Task: estimate the ML-r²SCAN result for a RuRh/a-HfO$_{2}$ stack (remark: a learned potential made the glass).
Answer: unrelaxed work of separation 1.9 J/m2

Q: What does ML-r²SCAN give for the neutral Ge vacancy (V$_{\mathrm{Ge}}$) in hexagonal ScRuGe in P-62m (Ge-rich)?
A: The defect formation enthalpy ΔH$_{f}$ is 3.0 eV.

Task: estimate the ML-HSEsol result for orthorhombic AsP$_{4}$ in Cmc2$_{1}$.
Answer: electronic part of the relative permittivity (ε$_{el}$) 8

Task: estimate the ML-r²SCAN result for orthorhombic AgBaScO$_{3}$ in Cmcm.
Answer: bulk modulus K 100 GPa

Q: What does ML-r²SCAN with HSE06's shift give for a-Al$_{15.6}$Si$_{13}$La$_{5.7}$Zn$_{3.8}$O$_{61.8}$ (remark: a learned potential made the glass; this method failed a lab check)?
A: The predicted Tauc gap is 6.2 eV.

Q: What does ML-r²SCAN+rVV10 give for CdSb3SiTe3 in C2/m?
A: The shear modulus is 13 GPa.

Q: What does ML-r²SCAN+rVV10 give for the (121) tetragonal K$_{5}$Co$_{9}$Te$_{5}$Rh$_{6}$ surface in I4/m?
A: The surface formation energy is 0.7 J/m2.

Q: What does ML-r²SCAN give for CoNi2 in Immm?
A: The shear modulus is 104 GPa.

Task: estimate the ML-r²SCAN result for GaGeSiSb in Cc.
Answer: formation energy from the elements 0.0 eV per atom

Q: What does ML-r²SCAN give for Na4Mg2Bi20O33F2 in R-3m?
A: The shear modulus is 23 GPa.

Task: estimate the ML-r²SCAN result for tetragonal Sr$_{4}$Ca$_{3}$Al$_{4}$Ge$_{3}$Pt in P-4m2.
Answer: free-carrier plasma frequency 2.2 eV

Task: estimate the ML-r²SCAN+rVV10 result for 1L-PtSe$_{2}$ contacted by HfTe$_{2}$.
Answer: unrelaxed work of separation W$_{sep}$ 0.2 J/m2

Q: What does ML-r²SCAN give for the (110) tetragonal Ba$_{3}$SrF$_{8}$ surface in I4/mmm (from the bulk band edges)?
A: The ionization potential (IP) is 7.2 eV.

Task: estimate the ML-r²SCAN result for the (201) monoclinic GeSi surface in P2$_{1}$ (from the bulk band edges).
Answer: ionization potential (IP) 4.9 eV

Task: estimate the ML-r²SCAN+D3 result for amorphous As22Ge28Si50 (remark: a learned potential made the glass).
Answer: energy of formation per atom -0.3 eV per atom

Q: What does ML-r²SCAN give for CoHf6Cl15 in Im-3m?
A: The m$_{e}$* is 2.6 m_e.